Estimates, from a fitted model

# ML-estimated total thermal conductivity [W/(m K)]; ML-estimated θ_D [kelvin]; ML-estimated heat of formation [eV/atom]
Nb1 Pt1 Sn1 = 5.2 250 -0.49
Cd1 Ge2 Mg1 O6 = 5.6 460 -2.13
Ca3 Mg5 S26 Si9 = 1.72 350 -1.29
Na2 O3 Ti1 = 2.85 470 -2.68
Sb1 Ti1 Y1 = 8.2 270 -0.88
Ag1 S8 Zn6 = 2.39 300 -0.84
Ca5 Mg2 Sb6 = 1.29 250 -0.90
Cs1 Hg1 Ho1 O3 = 1.46 210 -2.19